Estimated by a model fitted to DFT

[ML-predicted r²SCAN+rVV10] P-3m1 Ta2C(01-11) on Pm-3m NbO(110): work of separation = 2.17 J/m2
[ML-predicted r²SCAN+rVV10] L12 NbRh3(111)/tetragonal Ir3Si(101) stack: work of separation = 5.53 J/m2
[ML-predicted r²SCAN+rVV10] fcc Rh(100)/trigonal SrZn2As2(0001) stack (remark: this method failed a lab check: work of separation): work of separation = 2.66 J/m2
[ML-predicted r²SCAN+rVV10] Pbam Y4C5(010) on Pnma CaH2(100) (remark: this method failed a lab check: work of separation): work of separation = 1.89 J/m2
[ML-predicted r²SCAN+rVV10] cubic FeCo(110)/tetragonal ZrH2(101) stack: work of separation = 3.1 J/m2
[ML-predicted r²SCAN+rVV10] fcc Ac(100)/tetragonal BaTiO3(110) stack (remark: this method failed a lab check: work of separation): work of separation = 1.63 J/m2
[ML-predicted r²SCAN+rVV10] orthorhombic SrHfO3(010)/tetragonal K2MgH4(001) stack: work of separation = 1.55 J/m2
[ML-predicted r²SCAN+rVV10] cubic ZrRh3(110)/cubic Pd3Sn(110) stack: work of separation = 4.73 J/m2
[ML-predicted r²SCAN+rVV10] Fm-3m CdO(100) on Ibam Ba2ZnAs2(010): work of separation = 0.83 J/m2
[ML-predicted r²SCAN+rVV10] hexagonal TiB2(0001)/rhombohedral Ga2O3(0001) stack (remark: this method failed a lab check: work of separation): work of separation = 3.62 J/m2
[ML-predicted r²SCAN+rVV10] Chevrel-phase Mo3Te4(10-11)/orthorhombic Ta5B6(010) stack: work of separation = 1.49 J/m2
[ML-predicted r²SCAN+rVV10] orthorhombic SrNbO3(100)/NiAs-type RhTe(10-10) stack: work of separation = 1.35 J/m2
[ML-predicted r²SCAN+rVV10] I4/mcm Zr2Si(001) on Pm-3m LuPd(100): work of separation = 3.58 J/m2
[ML-predicted r²SCAN+rVV10] orthorhombic Cu2GeTe3(101)/hexagonal Hf(10-11) stack: work of separation = 2.72 J/m2
[ML-predicted r²SCAN+rVV10] trigonal MgCl2(0001)/zircon-type CaCrO4(100) stack: work of separation = 0.24 J/m2
[ML-predicted r²SCAN+rVV10] rhombohedral LaCuO3(01-12)/cubic SrTiO3(100) stack (remark: this method failed a lab check: work of separation): work of separation = 3.21 J/m2